Approximate values from a learned model for materials that may not exist (not first-principles results)

InBMo₄Se₈ (#166)
functional: ML-HSE06
estimated band-gap energy: 1.18 eV

Mg₄Co₃Cu₈SnS₁₆ (#6)
functional: ML-HSE06
estimated band-gap energy: 0.00 eV

Hg₅Ga₂Se₈ (#81)
functional: ML-HSE06
estimated band-gap energy: 0.89 eV

CsCrGeS3 (P21/m)
functional: ML-HSE06
estimated band-gap energy: 1.59 eV

Rb2Cu2Ge2Te3S (Immm)
functional: ML-GW (G0W0 from r2SCAN)
estimated band-gap energy: 1.07 eV

K3NpO4(OH)2·H2O (P21/c)
functional: ML-HSE06
estimated band-gap energy: 3.60 eV

Li₂Ag₂Co₂SnSiO₈ (#1)
functional: ML-HSE06
estimated band-gap energy: 2.21 eV

LiBa₃TaO₆ (#167)
functional: ML-QSGW
estimated band-gap energy: 6.87 eV